La3Pt3S8 (space group P4/mmm) by ML-DFT-r2SCAN → E-modulus 75 GPa